Task: estimate the ML-r²SCAN result for Bi2NiF11 in Ibam.
Answer: absorption cross section per particle volume (C_abs/V) for a small sphere immersed in water, 400 to 700 nm 6.11 μm²/μm³